Estimated by a model fitted to DFT

* ThSe(100) [Fm-3m]/KSmS2(0001) [R-3m]: ML-r2SCAN+rVV10 (remark: this method failed a lab check: work of separation) work of separation W_sep 0.2 J m⁻²
* Ta(110) [Im-3m]/Pt3Si(11-1) [C2/m]: ML-r2SCAN+rVV10 work of separation W_sep 5.2 J m⁻²
* P6422 TaSi2(0001) on F-43m InP(111)A: ML-r2SCAN+rVV10 (remark: this method failed a lab check: work of separation) work of separation W_sep 1.9 J m⁻²
* ScAl3(100) [Pm-3m]/BiSe2(100) [C2/m]: ML-r2SCAN+rVV10 (remark: this method failed a lab check: work of separation) work of separation W_sep 1.9 J m⁻²
* FeRh(110) [Pm-3m]/GeTe(100) [Fm-3m]: ML-r2SCAN+rVV10 (remark: this method failed a lab check: work of separation) work of separation W_sep 2 J m⁻²
* Sb(0001)/Y-terminated YB2(0001) interface: ML-r2SCAN+rVV10 (remark: this method has passed no lab check, and failed one on pairs that react) work of separation W_sep 1.5 J m⁻²
* Rb2P3(001) [Fmmm]/Bi2O2Se(101) [I4/mmm]: ML-r2SCAN+rVV10 work of separation W_sep 0.5 J m⁻²
* ScSb(100) [Fm-3m]/CaNb2O4(100) [Pbcm]: ML-r2SCAN+rVV10 (remark: this method failed a lab check: work of separation) work of separation W_sep 1.2 J m⁻²
* CrSb(10-10) [P63/mmc]/Ir(110) [Fm-3m]: ML-r2SCAN+rVV10 work of separation W_sep 3.7 J m⁻²
* Pm-3m Ti3AlN(111) on Pm-3m FeNi3(111): ML-r2SCAN+rVV10 work of separation W_sep 4.8 J m⁻²
* TiH2(101) [I4/mmm]/Hf2Ge(112) [I4/mcm]: ML-r2SCAN+rVV10 work of separation W_sep 2.5 J m⁻²
* YN(100) [Fm-3m]/PtS(101) [P42/mmc]: ML-r2SCAN+rVV10 work of separation W_sep 1.5 J m⁻²
* CuAu(101)/baddeleyite-structured ZrO2(001) interface: ML-r2SCAN+rVV10 (remark: this method failed a lab check: a work of adhesion's change between two substrates) work of separation W_sep 1.1 J m⁻²
* CoGe(100) [C2/m]/CoSn2(101) [I4/mcm]: ML-r2SCAN+rVV10 work of separation W_sep 2.2 J m⁻²
* Pm-3m TiRe(111) on Cmce LaOS(110): ML-r2SCAN+rVV10 (remark: this method failed a lab check: work of separation) work of separation W_sep 2.8 J m⁻²
* Zr3Te(100) [I-4]/MgAl2O4(100) [Fd-3m]: ML-r2SCAN+rVV10 (remark: this method failed a lab check: work of separation) work of separation W_sep 2.6 J m⁻²